Estimates, from a fitted model

For each compound: ML-estimated high-frequency dielectric constant; ML-estimated Debye temperature [kelvins]; ML-estimated band gap energy [eV]; ML-estimated volume per atom [Å³]; ML-estimated melting temperature T_m [K]
Mn3RuS5: 10.4, 330, 1.21, 17.7, 1418
HfAl2F10: 2.00, 510, 10.08, 12.2, 1254
Na0.16MgSnAg1.84Se4: 6.6, 180, 1.54, 27, 1076
LiI2Br: 5.01, 120, 1.58, 33, 465
Rh2HgS4: 11.4, 240, 1.13, 18.5, 1443
Yb2FeTe4: 12.7, 170, 0.60, 29, 1346
AlGa2C2SN5: 3.68, 410, 4.19, 14.8, 1150
IrF4: 3.75, 210, 1.27, 13.0, 594